These calculated values have been blurred a little, so none is exact

At the approximate HSE06 level, the 1NN complex of the F_C substitutional defect with one C atom in place of a host Si atom in 4H-SiC shows a E_B (neutral) of 2.17 eV.
According to approximate HSE06, F on O's site next to a vacancy of Zr in HfZrO4 [Pc] (an ordered alloy) (remark: the host may rearrange around F_O–v_Zr(0); F_O–v_Zr can rearrange into a lower defect; the host may rearrange around v_Zr(-1); v_Zr can rearrange into a lower defect) has a complex binding energy for total charge 0 of 0.7 eV.
According to approximate HSE06, a complex of the H interstitial and Mo on the In sublattice at nearest-neighbour separation in c-In2O3 has a binding energy of the complex formed via Mo_In(+3) + H_i(+1) → Mo_In–H_i(+4) of -1.06 eV.
At the approximate HSE06 level, a complex of In on the Ge site and Sb in place of one Ge atom in germanium shows a binding energy when E_F lies at the valence band's top of 0.61 eV.
According to approximate HSE06, a B atom occupying a N site next to Si in place of one B atom in bulk hexagonal BN has an equilibrium binding energy at mid-gap of 1.05 eV.
According to approximate HSE06, a P_Ge substitution paired with a vacant oxygen site in α-quartz GeO2 [P3121] (remark: P_Ge–v_O(+3) has rearranged away from the named sites; P_Ge–v_O(+3) may not be converged) has a binding energy (positive if they attract) (P_Ge(+1) + v_O(+2) → P_Ge–v_O(+3)) of -0.77 eV.
At the approximate HSE06 level, a Zn_Si substitution next to interstitial oxygen in diamond cubic Si shows a reaction energy gain for Zn_Si(-1) + O_i(0) → Zn_Si–O_i(-1) of 0.29 eV.
According to approximate HSE06, O on the P sublattice in the first coordination shell of the O-on-P substitution in zinc-blende GaP [F-43m] has a binding energy (positive if they attract) (O_P(-1) + O_P(-1) → O_P–O_P(-2)) of 0.14 eV.
According to approximate HSE06, Li on Ga's site next to interstitial F in wurtzite GaN (remark: Li_Ga–F_i(0) can rearrange into a lower defect; Li_Ga–F_i can rearrange into a lower defect; F_i can rearrange into a lower defect) has a binding energy for all-neutral constituents of 2.78 eV.
According to approximate HSE06, P replacing a Si atom next to Si on the N site in β-Si3N4 [P63/m] (remark: some electrons of P_Si–Si_N(-4) may be the host's own; P_Si–Si_N(-4) may not be converged; P_Si–Si_N can rearrange into a lower defect; the host may rearrange around P_Si–Si_N(-4); some electrons of P_Si(-3) may be the host's own) has a stabilization energy of the pair in P_Si(-3) + Si_N(-1) → P_Si–Si_N(-4) of 3.02 eV.
According to approximate HSE06, a V_Al vacancy next to an extra, interstitial hydrogen atom in θ-Al2O3 (remark: v_Al(-3) may not be converged) has a binding energy (positive if they attract) (v_Al(-3) + H_i(+1) → v_Al–H_i(-2)) of 3.19 eV.
According to approximate HSE06, N on O's site next to Ti on Hf's site in monoclinic HfO2 [P21/c] has an energy gain upon N_O(-1) + Ti_Hf(-2) → N_O–Ti_Hf(-3) of -0.29 eV.